Within ML-DFT (r2SCAN), Sr2Bi3Ga (Pmm2) is found to have a resistivity–mean free path product (ρλ) of 27.1 ×10⁻¹⁶ Ω m². SbSiSe3 (P21/m) was studied in ML-r2SCAN+rVV10, where its resistivity–mean free path product (ρλ) equals 45.1 ×10⁻¹⁶ Ω m².